| Formula | Method | Remark | Young's modulus [GPa] |
|---|---|---|---|
| amorphous S36Te36Cr28 | ML-r2SCAN+rVV10 | a learned potential made the glass | 31.9 |
| amorphous PbO-doped SiO2 (6 mol% PbO) | ML-r2SCAN+rVV10 | a learned potential made the glass | 62 |